Machine-learning estimates, not calculations

formula  space group  case  functional  E_bind for (I_O-La_Hf)′′ from I_O′ + La_Hf′ (> 0 is attractive) [eV]
ordered Hf0.5Zr0.5O2  Pc, no. 7  iodine–lanthanum complex (I_O–La_Hf), an ordered alloy  ML-DFT-HSE06  0.46